Surrogate-model predictions

According to ML-estimated r²SCAN+rVV10, TiB2(0001) deposited on Fe(111) has an interface separation energy of 4.9 J m⁻².
At the ML-estimated r²SCAN+rVV10 level, Hf(0001) on LaAlO3(10−14) (rhombohedral perovskite structure) (remark: this method failed a lab check: a work of adhesion's change between two substrates) shows a work of interfacial separation per unit area of 2.4 J m⁻².
According to ML-estimated r²SCAN+rVV10, P4/mmm TaRu(110) on P6/mmm FeSn(10-10) has an interface separation energy of 3.19 J m⁻².
At the ML-estimated r²SCAN+rVV10 level, LaH2(110) deposited on PtSn(10-10) shows an interface separation energy of 2.08 J m⁻².